1. ZrFeSi [Pnma]: ML-DFT (r2SCAN) largest phonon band gap 54 1/cm
2. LiCoSn [P4/nmm]: ML-DFT (r2SCAN) largest phonon band gap 33 1/cm
3. Bi2O2(SO4) [Ccce]: ML-DFT (r2SCAN) largest phonon band gap 311 1/cm
4. Ca<sub>4</sub>B<sub>2</sub>S<sub>6</sub>O<sub>25</sub> [P-3, trigonal]: ML-DFT (r2SCAN) largest phonon band gap 177 1/cm